* Si3In4 (space group P4/nmm): ML-r²SCAN predicted band gap 0.00 eV
* TiReNiW2 (space group Fd-3m): ML-r²SCAN predicted band gap 0.00 eV
* Sr3Ta2Ge8Ru7 (space group Pbam): ML-r²SCAN predicted band gap 0.00 eV
* Pd9GaSb2 (space group P4/mmm): ML-revTPSS predicted band gap 0.00 eV
* Ca4Al2Mo2C5O5 (space group Cc): ML-r2SCAN+U predicted band gap 0.78 eV
* Mn4AlGeC2 (space group P-6m2): ML-r²SCAN predicted band gap 0.00 eV
* Zn3CuAg2 (space group P1): ML-r2SCAN+rVV10 predicted band gap 0.00 eV
* Hf10Al30NiC29 (space group C2/m): ML-PBEsol predicted band gap 0.00 eV
* ordered Mg0.25Cd0.75Ag (space group Im-3m): ML-r²SCAN predicted band gap 0.00 eV
* RbBa2Pt8 (space group R3m): ML-r²SCAN predicted band gap 0.00 eV
* Sc2PoS (space group P31): ML-r²SCAN predicted band gap 0.00 eV
* Mg4Se2SBr2 (space group I-4m2): ML-r2SCAN+rVV10 predicted band gap 3.37 eV
* Ca3IrGa3 (space group C2/m): ML-r²SCAN predicted band gap 0.00 eV
* Cd3(BO3)As (space group P63/mmc): ML-r2SCAN+rVV10 predicted band gap 0.74 eV
* BaZnIrO6 (space group Ibam): ML-r²SCAN predicted band gap 0.04 eV
* La2N (space group R-3m): ML-r²SCAN predicted band gap 0.00 eV
* AlSi4Se4S4 (space group R3m): ML-r²SCAN predicted band gap 0.00 eV
* Ga2Fe3Zn6 (space group Cmmm): ML-r²SCAN predicted band gap 0.00 eV
* ZnSiO2(OH)2 (space group P2/c): ML-r²SCAN predicted band gap 4.50 eV
* Sc3SiB4 (space group P-6m2): ML-r²SCAN predicted band gap 0.00 eV
* MoPAs (space group P-62m): ML-PBEsol predicted band gap 0.00 eV
* TiPd3In2 (space group Cmmm): ML-r²SCAN predicted band gap 0.00 eV
* C5H5La (space group C2221): ML-r2SCAN+rVV10 predicted band gap 2.71 eV
* Ni2Bi5Au2 (space group C2/m): ML-r²SCAN predicted band gap 0.00 eV